Estimates from a network trained on simulations for known or invented materials:

1. Nb2Pd2GaSb (niobium palladium gallium antimonide) [I-42d]: ML-r²SCAN total infrared absorption intensity 1777 km/mol
2. orthorhombic scandium tungstate: ML-r²SCAN total infrared absorption intensity 18788 km/mol
3. Al8F25 (aluminum fluoride) [P-42m]: ML-r²SCAN total infrared absorption intensity 10904 km/mol
4. C8H5F3N2O [P-1]: ML-r2SCAN+rVV10 and r2SCAN total infrared absorption intensity 6229 km/mol